1. a-Zr₂₁Si₄₁Se₃₈: ML-r²SCAN with HSE06's shift (remark: a learned potential made the glass; this method failed a lab check) predicted optical band gap Eg from the Tauc plot 1.69 eV
2. amorphous Ta46Si29Ti13Ga12 oxide: ML-r²SCAN with HSE06's shift (remark: a learned potential made the glass; this method failed a lab check) predicted optical band gap Eg from the Tauc plot 4.59 eV